Compound; Symmetry; Method; Spin-orbit-induced spin splitting in the valence band [meV]
KPbF5; Imma; ML-r2SCAN + SOC; 0.00
K3La2BiS6; C2/m; ML-r2SCAN + SOC; 0.00
TlInF₆; C2/c, monoclinic; ML-r2SCAN + SOC; 0.00
Cs2RbNbSnSe6; C2/m; ML-r2SCAN + SOC; 0.00
H20C13I2Br2N3; P-1; ML-r2SCAN + SOC; 0.00
Gd₄OsCl₄; C2/c, monoclinic; ML-r2SCAN + SOC; 0.00
AsP₂Au₃Cl₁₈; Aea2, orthorhombic; ML-r2SCAN + SOC; 0.28
K₃RbTe₆Pt₂O₂₄; P6₃, hexagonal; ML-r2SCAN + SOC; 5.98
Na₂CdSiTe₂Se₂; Pnma, orthorhombic; ML-r2SCAN + SOC; 0.01
CsRbAu4P2; Cc; ML-r2SCAN + SOC; 0.30
RhSeF; P3m1, trigonal; ML-r2SCAN + SOC; 77.99
BaAs₂Te₄; Fdd2, orthorhombic; ML-r2SCAN + SOC; 31.91
BeIn₂Se₄; Pmmn, orthorhombic; ML-r2SCAN + SOC; 0.00
Na₃LaU₂P₆; P-42m, tetragonal; ML-r2SCAN + SOC; 0.34
Cr₃Li₄AsS₈; R-3m, rhombohedral; ML-r2SCAN + SOC; 0.00
B₁₃H₁₂S₂; P2₁2₁2, orthorhombic; ML-r2SCAN + SOC; 0.00